Rough figures, taken from calculations and perturbed at random.

The approximate r2SCAN+rVV10 with HSE06 band edges functional places the valence band discontinuity ΔE_v (positive if higher in MgAs₄) for a MgAs₄(100) (P4₁2₁2)/gadolinium oxide (110) (Ia-3) heterostructure (remark: 4f levels left out) at 2.3 eV.
For the valence band discontinuity ΔE_v (positive if higher in RbHoS₂) of R-3m RbHoS2(10-14) on F-43m HfPdSn(110) (remark: 4f levels left out), approximate r2SCAN+rVV10 with HSE06 band edges yields about -1.84 eV.
Within the approximate r2SCAN+rVV10 with HSE06 band edges approximation, the valence band discontinuity ΔE_v (positive if higher in Ba₂ZnSb₂) for a Ba₂ZnSb₂(010) (Ibam)/boron arsenide (110) (F-43m) heterostructure takes the value 0.15 eV.
The valence band discontinuity ΔE_v (positive if higher in Ba₄Ta₂O₉) for P63/m Ba4Ta2O9(10-10) on F-43m ZnTe(110), according to approximate r2SCAN+rVV10 with HSE06 band edges, is -1.0 eV.
This section concerns Fm-3m HfO2(111) on P4/nmm BaZrN2(001), whose valence band discontinuity ΔE_v (positive if higher in HfO₂) in approximate r2SCAN+rVV10 with HSE06 band edges is -3.0 eV.
Note on a nickel ferrite (100) (Imma) [spinel (110)]/titanium nickel tin (110) (F-43m) heterostructure: valence band discontinuity ΔE_v (positive if higher in NiFe₂O₄) with approximate r2SCAN+rVV10 with HSE06 band edges is about -1.42 eV.
